Estimates, from a fitted model

# ML-estimated E_g^dir [electron volts]; ML-estimated thermal conductivity [W/(cm K)]; ML-estimated band gap energy [electron-volts]
W<sub>0.957</sub>La<sub>0.043</sub>S<sub>2</sub> 1.7, 0.493, 1.9
CuZrS<sub>3</sub> 1.3, 0.0164, 1.3
Fm-3m CaCl<sub>0.16</sub>Br<sub>1.84</sub> 6.6, 0.0127, 6.5
Li<sub>3.12</sub>As<sub>0.3</sub>P<sub>0.7</sub>O<sub>4</sub> 7.4, 0.0318, 6.7
Cmcm Hf<sub>4</sub>CaN<sub>6</sub> 2.1, 0.0446, 2.0
In<sub>0.01</sub>Ge<sub>0.99</sub>S<sub>2</sub> 3.4, 0.0424, 3.4
Sb<sub>3</sub>N<sub>5</sub> 2.3, 0.114, 1.7
BN0.95O0.05 5.8, 1.13, 5.7
Li1.2Na0.8ZrO3 5.5, 0.0290, 5.5
ZnSi<sub>8</sub>Sn<sub>3</sub>N<sub>10</sub> 3.1, 0.082, 2.9
HfSbIr 1.9, 0.075, 1.8
Ba<sub>3</sub>Si<sub>2</sub>Ag<sub>4</sub>S<sub>9</sub> 2.9, 0.0054, 2.7
Cm IrGe<sub>3</sub>P<sub>3</sub> 1.6, 0.103, 1.3
P2<sub>1</sub>/c HfMgFe<sub>2</sub>O<sub>6</sub> 2.4, 0.051, 1.9
Be<sub>0.94</sub>Pd<sub>0.06</sub>F<sub>2</sub> 5.0, 0.058, 4.9
EuCd<sub>1.97</sub>Zn<sub>0.03</sub>P<sub>2</sub> 1.4, 0.0325, 1.2